LaB6(111) (calcium hexaboride type) covered by Co(0001)
functional: ML-r2SCAN+rVV10
remark: this method failed a lab check
work of separation: 2.6 J/m²